Estimates, from a fitted model

Columns: ML-estimated bulk modulus [GPa]; ML-estimated Debye temperature [K]
Al3Ni5 | 167 465
Tm2Pt2O7 (thulium platinum oxide) | 217 390
indium selenide bromide (Pmmn) | 20.8 150
NaTm0.02B0.98Si3O8 (P-1) | 71 613
Fe2.82Pd0.2NiCo0.06P1.92 | 170 430
LiNbBeO4 (lithium niobium beryllium oxide) | 107 580
Zr0.4Sc0.27F3.73 (zirconium scandium fluoride) (Pm-3m) | 25.0 295
YbCoGe3 (ytterbium cobalt germanide) | 94 276
ZnAu2Se4 (zinc gold selenide) | 40.4 171
CaZnO2 | 115 488
ZnAs2H4S4 | 14.7 212
ScCo2Te3 (scandium cobalt telluride) | 52 238
Mg0.85Fe0.15O (magnesium iron oxide) | 163 818
Gd2Y4O9 (gadolinium yttrium oxide) | 140 438
Mo0.95La0.05 intermetallic | 237 387
AgAuSe4 (silver gold selenide) | 37.0 181
Mg0.2064Ni0.0086Fe0.762O (magnesium nickel iron oxide) | 154 518
Ti2AlC0.3N0.7 | 166 719
KH2ClO2 | 16.0 239
Tb3Bi | 51 173
As4F15K3 | 13.1 205
LiHoSi (lithium holmium silicide) | 65 385
Sn3Be3Mn2EuP8 | 75 358
TlN5O14 | 15.1 207
HFeN | 88 467
CsRe2O6 | 140 306
Co2OSO3 | 85 426
K1.7Na0.3MgC2O6 | 55 452
Dy0.92Ho0.08 | 41.0 176
Sr2Fe0.3Ni0.7TeO6 (C2/m) | 142 403
Mn0.03Co0.97 | 184 457
Co0.67Rh2.33O4 (Fd-3m) | 206 401